silicon lithium aluminum oxide glass (Si0.85Li0.1Al0.05O1.825); ML-r²SCAN+rVV10 (remark: a learned potential made the glass); energy of formation -2.95 eV per atom
amorphous Si81La12Ta7 oxynitride with 21% N; ML-HSE06 (remark: a learned potential made the glass); predicted Eg including tail states 4.24 eV
Y2Ag3ScS6 (C2/m); ML-r²SCAN; isotope-pure κph at T = 300 K, averaged over directions (BTE, r2SCAN) 0.81 W/(m K)
ScPa3Zn2Si8Sb3 (Cmcm, no. 63); ML-r²SCAN+rVV10; shear modulus G 67 GPa
Hf2TeSe4S (P21/c); ML-r²SCAN (remark: without LO-TO splitting); highest-frequency Γ mode without LO–TO splitting 318 cm-1
Co2Al9(101)/InGaAs2(001) [zincblende (100)]; ML-r²SCAN+rVV10 (remark: this method failed a lab check); work of interfacial separation 1.76 J m-2
Ir(111)/Ni2Si(101); ML-r²SCAN+rVV10 (remark: this method failed a lab check); work of separation (WoS) 4.51 J m-2
RbPt2S3 (R-3m, no. 166), H at an interstitial site (H_i); ML-r²SCAN with HSE06 band edges (remark: further charges may be stable); (+/0) donor level above the valence band 1.11 eV
CuMnGaTe4 (P4_122, no. 91); ML-HSE06; predicted electronic band gap 0.00 eV
orthorhombic RhGe; ML-r²SCAN, quasi-harmonic to first order; mean linear thermal expansion coefficient at 300 K from r2SCAN 10.4 ×10⁻⁶ K⁻¹
Mg(0001)/RbErS2(10-14), fit 3; ML-r²SCAN+rVV10 (remark: this method failed a lab check); work of interfacial separation 0.45 J m-2
CoF3(01-12) surface (R-3c, no. 167); ML-r²SCAN; valence band maximum below the vacuum level 9.19 eV